Estimates, from a fitted model

For each compound: ML-estimated direct gap [eV]; ML-estimated thermal conductivity k [W/(m K)]; ML-estimated melting point [kelvin]; ML-estimated volume per atom [Å³/atom]
Ag2GeO3 (silver metagermanate) is 1.71 1.15 1026 14.3
Rb2AgBr3 is 4.45 0.53 724 35
Au(SiP)3 is 1.36 5.3 1208 19.3
SnSe3 is 1.22 1.53 851 26
CsInO2 (R-3m) is 3.85 2.71 1627 17.3
VAu3Se4 is 1.15 0.94 950 25
Co4O3 is 1.77 7.3 1573 10.3
ErRbTe2 is 2.83 1.59 1579 36
Ba0.32Sr0.68HfO3 is 5.73 3.70 2904 14.0
SbIO is 2.48 1.51 747 25
CsHoZn0.7Cd0.3Se3 is 2.89 0.81 1487 30
Rb3Se4Nb is 2.63 0.79 1085 36
Nd9S6N5 is 1.83 2.61 1945 22